Estimates, from a fitted model

Columns: ML-estimated enthalpy of formation [eV/atom]; ML-estimated average volume per atom [Å³]; ML-estimated melting temperature T_m [K]; ML-estimated polycrystalline Young's modulus [gigapascals]; ML-estimated highest phonon frequency [THz]
BiSeCl (Pnma) | -0.66 27.4 799 31.8 6.9
CuV$_2$Li$_2$O$_7$ | -2.2 11.13 1181 94 28
Cd2BiI3Br4 | -0.75 34.6 661 20.6 5.7
Pb$_{0.5}$Ge$_{0.5}$Te | -0.28 30.8 824 35.1 4.8
Cs6AsBr3O13 | -1.1 21.6 808 25.3 24
Zn3Al2(PbO4)3 | -1.8 11.59 1523 165 21
SeO | -0.55 18.76 496 27.5 20
Bi$_2$CdLiP$_5$ | -0.17 22.8 894 58 13